monolayer BiOCl on In(101) was studied in ML-r²SCAN+rVV10, where its unrelaxed work of separation W_sep equals 0.29 J/m2.

Within ML-r²SCAN+rVV10, monolayer tin disulfide supported on aluminum(100) is found to have an unrelaxed work of separation W_sep of 7.55 J/m2.

Within ML-r²SCAN+rVV10, monolayer WSSe (Se side down) on Rh(111) is found to have an unrelaxed work of separation W_sep of 1.23 J/m2.

monolayer bismuth oxybromide supported on aluminum(110) was studied in ML-r²SCAN+rVV10, where its unrelaxed work of separation W_sep equals 0.31 J/m2.

monolayer bismuth oxyiodide supported on rhodium(111) was studied in ML-r²SCAN+rVV10, where its unrelaxed work of separation W_sep equals 0.82 J/m2.

monolayer molybdenum ditelluride supported on Nb₂CS₂ was studied in ML-r²SCAN+rVV10, where its unrelaxed work of separation W_sep equals 0.36 J/m2.

monolayer tungsten diselenide supported on niobium disulfide was studied in ML-r²SCAN+rVV10, where its unrelaxed work of separation W_sep equals 0.36 J/m2.

monolayer GeS on Cr(110) was studied in ML-r²SCAN+rVV10, where its unrelaxed work of separation W_sep equals 4.61 J/m2.

Within ML-r²SCAN+rVV10, monolayer bismuth selenide supported on rhodium(111) is found to have an unrelaxed work of separation W_sep of 1.67 J/m2.

monolayer α-In2Se3 (tetrahedral In down) on TiN(100) was studied in ML-r²SCAN+rVV10, where its unrelaxed work of separation W_sep equals 0.57 J/m2.

monolayer platinum diselenide supported on antimony(01-12) was studied in ML-r²SCAN+rVV10, where its unrelaxed work of separation W_sep equals 0.39 J/m2.

Within ML-r²SCAN+rVV10, monolayer tungsten disulfide supported on hafnium ditelluride is found to have an unrelaxed work of separation W_sep of 0.26 J/m2.